compound  space group  method  unscreened Drude ħω_p [eV]
tetragonal Ti3FeCo4 intermetallic  No. 123  ML-DFT (r2SCAN)  4.0
Mg2Ir4Ga3  C2/m  ML-DFT (r2SCAN)  4.5
rhombohedral NbTa4Br4N6  No. 166  ML-DFT (r2SCAN)  2.4
LaZrRh  P4/nmm  ML-DFT (r2SCAN)  4.6
cubic WNi4Co intermetallic  No. 216  ML-DFT (r2SCAN)  2.9
trigonal hafnium tin scandium nitride Hf8Sn4ScN3  No. 164  ML-DFT (r2SCAN)  4.8
RhIr2CuP  P4/nmm  ML-DFT (r2SCAN)  4.9
Ba2BiMnO6  Fm-3m  ML-r2SCAN+U  2.5